Estimates from a network trained on simulations for known or invented materials (not first-principles results):

With ML-r2SCAN, we obtain for As10 Cr3 Fe5 Mo2 in Pmn2_1 (remark: without LO-TO splitting) a highest optical phonon frequency at Γ of 316 1/cm.